Machine-learning estimates, not calculations

ZnS, diffusing Ge interstitials [+2], zinc-blende / ML-estimated r2SCAN / hopping barrier for long-range diffusion: 0.84 eV
bixbyite In2O3, nearest-neighbor pair of interstitial K and Mo in place of one In atom / surrogate HSE06 (remark: shallow levels aren't counted) / transition level above valence band (+3/+2): 1.97 eV
Si-I, C_i-Na_i complex / surrogate HSE06 (remark: shallow levels aren't counted) / position of the 0/-1 level above the VBM: 1.09 eV
litharge-type SnO, Zr in interstitial configuration carrying total charge +2 / ML-HSE06 / migration barrier: 1.18 eV